Estimates, from a fitted model

We note that Ir₂Eu₃ has an ML-estimated Debye temperature θ_D of 160 K.

Recall: the ML-estimated band-gap energy of HgLiPS₄ is 2.81 electron-volts.

# room-temperature ML-estimated microhardness for Sn₂Er₂S₇
value = '425 HV'

Moreover, cubic Hf₀.₂₆Ta₀.₇₄C₀.₉₄ [Fm3̄m] has an ML-estimated nanoindentation hardness of 18.7 GPa.